Approximate values from a learned model for possibly hypothetical materials.

We ran ML-r2SCAN on the (001) surface of EuAl2Fe (Pnma) and found that its E_vac − E_F is 3.31 eV. When non-crystalline FeNbB (atomic ratio Fe:Nb:B = 71:8:21) is calculated with ML-r2SCAN (remark: a learned potential made the glass), the formation energy per atom (E_form) is 0.02 eV atom⁻¹. When the (201) face of COs2Si2Th2 (C2/m) is calculated with ML-RPBE, the RPBE-calculated hydrogen adsorption energy ΔE_H* is -0.60 eV. When Bi8Ca12O48SiSn11 (I-4) is calculated with ML-r2SCANh, the formation energy from the elements is -2.21 eV atom⁻¹. When In0.3125Al0.625Ga0.0625As/In0.8125Al0.1875As on GaAs(001) is calculated with ML-HSE06 with spin–orbit coupling (remark: this method failed a lab check), the conduction band offset (In0.8125Al0.1875As relative to In0.3125Al0.625Ga0.0625As) is -0.61 eV. When anti-bixbyite cadmium nitride is calculated with ML-r2SCAN+rVV10, the compression modulus is 105 GPa. We ran ML-r2SCAN+rVV10 on the MgCrTeO6 homobilayer (remark: this method failed a lab check) and found that its work of separation is 0.467 J m⁻². We ran ML-HSE06 on the (110) face of GaRh2SbZr2 (I-42d) (from the bulk band edges) and found that its ionization potential (IP) is 4.36 eV.